Estimates from a network trained on simulations for materials that may not exist (not calculations):

Calculations on a film of Nb(110) on Li₂SiO₃(100) with ML-r2SCAN+rVV10 with HSE06 band edges yield an electron barrier of 2.08 eV.
With ML-r2SCAN+rVV10 with HSE06 band edges, we obtain for a film of Ta(110) on ZnWO₄(010) an electron barrier of 0.39 eV.
Calculations on a film of Pt₃Sn(111) on CdF₂(110) with ML-r2SCAN+rVV10 with HSE06 band edges yield an electron barrier of 1.22 eV.
With ML-r2SCAN+rVV10 with HSE06 band edges, we obtain for a film of K(110) on corundum-structured Al₂O₃(0001) an electron barrier of 2.90 eV.